Q: What does ML-r2SCAN give for Ca<sub>9</sub>In<sub>2</sub>Ag<sub>11</sub>Sn (space group No. 139)?
A: The reflectance at 450 nm is 60.3 %.

Q: What does ML-r2SCAN give for MgSr<sub>3</sub>Sn<sub>2</sub> (space group No. 65)?
A: The reflectance at 450 nm is 51.1 %.

Task: estimate the ML-r2SCAN result for FeCuPt<sub>6</sub> (space group No. 215).
Answer: reflectance at 450 nm 67.8 %

Task: estimate the ML-r2SCAN result for MnFe4In (space group F-43m).
Answer: reflectance at 450 nm 51.2 %

Task: estimate the ML-r2SCAN result for Ti2PtN (space group R-3m).
Answer: reflectance at 450 nm 49.7 %

Task: estimate the ML-r2SCAN result for YScPd4Cu2 (space group P-6m2).
Answer: reflectance at 450 nm 48.2 %

Task: estimate the ML-r2SCAN result for Sr<sub>2</sub>Pt<sub>6</sub>SnSi (space group No. 12).
Answer: reflectance at 450 nm 54.0 %

Task: estimate the ML-r2SCAN result for La<sub>2</sub>RhGe (space group No. 166).
Answer: reflectance at 450 nm 46.0 %

Task: estimate the ML-r2SCAN result for ScMnRuP<sub>2</sub> (space group No. 119).
Answer: reflectance at 450 nm 46.4 %

Q: What does ML-r2SCAN+U give for SrAg<sub>3</sub>Ni<sub>4</sub>O<sub>12</sub> (space group No. 204)?
A: The reflectance at 450 nm is 30.5 %.

Q: What does ML-r2SCAN give for Ho<sub>14</sub>Co<sub>3</sub>Ni<sub>9</sub>Ge<sub>46</sub> (space group No. 164)?
A: The reflectance at 450 nm is 54.0 %.

Task: estimate the ML-r2SCAN result for Pu<sub>5</sub>Cu<sub>16</sub>Rh<sub>4</sub>O<sub>15</sub> (space group No. 146).
Answer: reflectance at 450 nm 32.9 %

Task: estimate the ML-r2SCAN result for SrCuB<sub>2</sub> (space group No. 42).
Answer: reflectance at 450 nm 32.9 %

Q: What does ML-r2SCAN give for RhIrZn<sub>2</sub> (space group No. 225)?
A: The reflectance at 450 nm is 49.1 %.

Q: What does ML-r2SCAN give for TiPdP (space group No. 62)?
A: The reflectance at 450 nm is 48.1 %.

Task: estimate the ML-r2SCAN result for WNiF<sub>3</sub> (space group No. 63).
Answer: reflectance at 450 nm 24.1 %

Task: estimate the ML-r2SCAN result for Zr<sub>2</sub>SiAsS<sub>2</sub> (space group No. 115).
Answer: reflectance at 450 nm 43.5 %

Task: estimate the ML-r2SCAN result for Y<sub>4</sub>PdS (space group No. 12).
Answer: reflectance at 450 nm 38.3 %

Task: estimate the ML-r2SCAN result for Sr<sub>2</sub>Zn<sub>6</sub>In<sub>3</sub> (space group No. 189).
Answer: reflectance at 450 nm 59.6 %

Task: estimate the ML-r2SCAN result for V<sub>4</sub>SiO (space group No. 30).
Answer: reflectance at 450 nm 56.3 %

Q: What does ML-r2SCAN give for Sr<sub>2</sub>Mg<sub>2</sub>Sc<sub>13</sub>In<sub>10</sub>Te<sub>4</sub> (space group No. 160)?
A: The reflectance at 450 nm is 44.9 %.

Q: What does ML-r2SCAN give for MnNi<sub>9</sub>Sn<sub>2</sub> (space group No. 123)?
A: The reflectance at 450 nm is 57.1 %.

Task: estimate the ML-r2SCAN result for Bi<sub>5</sub>Se<sub>4</sub> (space group No. 87).
Answer: reflectance at 450 nm 59.1 %

Task: estimate the ML-r2SCAN result for Sr<sub>2</sub>Au<sub>4</sub>Ga<sub>3</sub>Sn (space group No. 115).
Answer: reflectance at 450 nm 62.8 %